Estimated by a model fitted to DFT

Within ML-estimated r2SCAN+rVV10, KF (100) on top of NbFeSb (100) is found to have a work of separation of 0.6 J/m².
Within ML-estimated r2SCAN+rVV10, Sr2Ta2O7 (010) on top of AgLaOS (001) is found to have a work of separation of 0.8 J/m².
SrZnO2 (101) on top of PbTe (100) was studied in ML-estimated r2SCAN+rVV10, where its work of separation equals 0.6 J/m².
Within ML-estimated r2SCAN+rVV10, LaNbO4 (110) on top of InGaO3 (0001) is found to have a work of separation of 1.6 J/m².
Within ML-estimated r2SCAN+rVV10, Ni3Si (110) on top of NiFe2O4 (100) [spinel (110)] (remark: this method failed a lab check: work of separation) is found to have a work of separation of 2.5 J/m².
P-3m1 Ni2In3(0001) on R-3m YOF(0001) was studied in ML-estimated r2SCAN+rVV10 (remark: this method failed a lab check: work of separation), where its work of separation equals 0.3 J/m².
WSi2 (001) on top of Ni3Sn4 (001) was studied in ML-estimated r2SCAN+rVV10, where its work of separation equals 2.5 J/m².
ScPt3 (111) on top of Nb2AlC (0001) was studied in ML-estimated r2SCAN+rVV10, where its work of separation equals 5.1 J/m².
Within ML-estimated r2SCAN+rVV10, Fe (100) on top of HfH2 (101) is found to have a work of separation of 3.7 J/m².
Within ML-estimated r2SCAN+rVV10, P63/mmc Ti(0001) on C2/c MgGeO3(110) (remark: this method failed a lab check: work of separation) is found to have a work of separation of 2.7 J/m².
Within ML-estimated r2SCAN+rVV10, HfN (100) on top of ScAs (100) is found to have a work of separation of 1.6 J/m².
Within ML-estimated r2SCAN+rVV10, Rh2P (110) on top of PtTe (0001) is found to have a work of separation of 1.5 J/m².
Within ML-estimated r2SCAN+rVV10, Pd (111) bonded to TiSi-terminated Ti5Si3 (0001) (Mn5Si3 type) (remark: this method has passed no lab check, and failed one on pairs that react) is found to have a work of separation of 4.6 J/m².
Within ML-estimated r2SCAN+rVV10, ThO2 (110) on top of RuAs2 (001) is found to have a work of separation of 1.4 J/m².
ScPt (110) on top of Co3O4 (110) was studied in ML-estimated r2SCAN+rVV10 (remark: this method failed a lab check: work of separation), where its work of separation equals 4.4 J/m².
V (110) on top of TaB (001) was studied in ML-estimated r2SCAN+rVV10, where its work of separation equals 5.2 J/m².